1. (Al,Ti)Ox-inserted amorphous SiO₂/HfO₂ (inserted cations: 50% Al, 50% Ti): ML-r2SCAN (remark: a learned potential made the glass; this method failed a lab check; the HfO2 is largely crystalline) Vth shift 0.081 V
2. (Sc,P)Ox-inserted amorphous SiO₂/HfO₂ (inserted cations: 75% Sc, 25% P): ML-r2SCAN (remark: a learned potential made the glass; this method failed a lab check; the HfO2 is largely crystalline) Vth shift -0.200 V